Approximate values from a learned model for known or invented materials (not calculations)

[ML-r2SCAN] Cs2F5OP [I4mm, no. 107]: mean electron mass = 0.57 electron masses
[ML-r2SCAN+U] Ga2Mg3O7 [Immm]: predicted band gap = 2.07 eV
[ML-r2SCAN+rVV10 with HSE06 band edges] MgMoN2 (10-10) (P63/mmc) on top of silicon diselenide (110) (Ibam): valence offset (film less substrate) = 2.67 eV
[ML-r2SCAN] K2FeF6 [P4/n] (remark: without LO-TO splitting): top optical phonon = 632 cm⁻¹
[ML-r2SCAN with HSE06 band edges] rhodium monoarsenide/N-terminated diamond (111) Schottky junction (remark: this method failed a lab check): electron barrier = 0.97 eV
[ML-r2SCAN] Fe2Rh4SnSr [P4/mmm, no. 123]: plasma frequency = 3.29 eV
[ML-r2SCAN+rVV10] Rb2S6UY2 [C2/m, no. 12]: hole mass = 20.7 m_e
[ML-r2SCAN] CoF6Mg2 [P42/mmc, no. 131]: electronic permittivity by r2SCAN = 2.18